Machine-learning estimates, not calculations

At the estimated r2SCAN+rVV10 level, the interface between Ni(001) and zircon-structured YVO4(100) (remark: this method failed a lab check: a work of adhesion's change between two substrates) shows a work of separation of 1.21 J/m².

At the estimated r2SCAN+rVV10 level, a HoRh(110)/Co2AlSi2(11-20) stack shows a work of separation of 3.36 J/m².

At the estimated r2SCAN+rVV10 level, a Nb2C(201)/ThN(111) stack shows a work of separation of 3.34 J/m².

At the estimated r2SCAN+rVV10 level, P63/mmc Re(10-10) on Pnma Pt2Ge3(100) shows a work of separation of 3.48 J/m².

According to estimated r2SCAN+rVV10, a Zr2Si(211)/AlB2-type YSi2(10-11) stack has a work of separation of 2.58 J/m².

At the estimated r2SCAN+rVV10 level, P63/mcm Zr5Al3C(10-10) on P63/mmc Zr(10-11) shows a work of separation of 3.23 J/m².

At the estimated r2SCAN+rVV10 level, Pm-3m NbO(110) on Cmcm NbB(001) shows a work of separation of 3.36 J/m².

At the estimated r2SCAN+rVV10 level, an Ag2O(100)/cubic GeTe(100) stack shows a work of separation of 1.58 J/m².

According to estimated r2SCAN+rVV10, the interface between CoAl(110) and Ca-terminated orthorhombic perovskite-structured CaZrO3(010) (remark: this method failed a lab check: a work of adhesion's change between two substrates) has a work of separation of 1.01 J/m².

At the estimated r2SCAN+rVV10 level, a Ba2ZnBi2(110)/InSe(0001) (P63/mmc) stack shows a work of separation of 0.41 J/m².

According to estimated r2SCAN+rVV10, R-3m Ca2PI(0001) on R-3m RbLuSe2(0001) has a work of separation of 0.22 J/m².

According to estimated r2SCAN+rVV10, a TiO2(101) (I41/amd)/ZnGeN2(010) stack has a work of separation of 1.09 J/m².

At the estimated r2SCAN+rVV10 level, a Ti(0001)/TbMg(111) stack shows a work of separation of 2.6 J/m².

According to estimated r2SCAN+rVV10, a Ni3Sn4(001)/Rh(100) stack has a work of separation of 3.75 J/m².

At the estimated r2SCAN+rVV10 level, a ThTe(110)/CaZnF4(101) stack (remark: this method failed a lab check: work of separation) shows a work of separation of 1.66 J/m².

According to estimated r2SCAN+rVV10, an Yb(110)/TiO2(101) (I41/amd) stack (remark: this method failed a lab check: work of separation) has a work of separation of 1.98 J/m².

According to estimated r2SCAN+rVV10, a PtF4(010)/B6O(0001) stack has a work of separation of 5.4 J/m².

According to estimated r2SCAN+rVV10, a Zr(10-11)/NbRuSb(110) stack (remark: this method failed a lab check: work of separation) has a work of separation of 3.5 J/m².

According to estimated r2SCAN+rVV10, an ε-GaSe(0001)/AgGaS2(110) stack has a work of separation of 0.23 J/m².

At the estimated r2SCAN+rVV10 level, a V8N(110)/ZrGe2(010) stack shows a work of separation of 4.2 J/m².

According to estimated r2SCAN+rVV10, Fm-3m NaF(100) on R-3c Ga2O3(10-11) has a work of separation of 0.63 J/m².

According to estimated r2SCAN+rVV10, a HoRh(100)/ScPt(111) stack has a work of separation of 3.81 J/m².

At the estimated r2SCAN+rVV10 level, a ZrB2(0001)/CaCd2As2(0001) stack (remark: this method failed a lab check: work of separation) shows a work of separation of 2.29 J/m².

According to estimated r2SCAN+rVV10, the interface between CoAl(110) and rhombohedral trifluoride-structured AlF3(11−20) (remark: this method failed a lab check: a work of adhesion's change between two substrates) has a work of separation of 0.46 J/m².

At the estimated r2SCAN+rVV10 level, a ZrH2(101)/TmIn3(100) stack shows a work of separation of 1.89 J/m².

At the estimated r2SCAN+rVV10 level, a Nb(110)/La2Si2O7(001) stack (remark: this method failed a lab check: work of separation) shows a work of separation of 1.44 J/m².

At the estimated r2SCAN+rVV10 level, a Ca(100)/Ru(10-11) stack shows a work of separation of 2.57 J/m².

At the estimated r2SCAN+rVV10 level, a Pt2Ge(10-10)/HfC(100) stack shows a work of separation of 2.92 J/m².

According to estimated r2SCAN+rVV10, a LaSb(100)/GaPO4(10-12) stack (remark: this method failed a lab check: work of separation) has a work of separation of 1.65 J/m².

According to estimated r2SCAN+rVV10, an Os(0001)/InSb(110) stack (remark: this method failed a lab check: work of separation) has a work of separation of 1.96 J/m².

According to estimated r2SCAN+rVV10, Fm-3m CoSi2(110) on Pm-3m YbIn(111) has a work of separation of 2.53 J/m².

According to estimated r2SCAN+rVV10, a ScSi(010)/LaSF(001) stack (remark: this method failed a lab check: work of separation) has a work of separation of 1.04 J/m².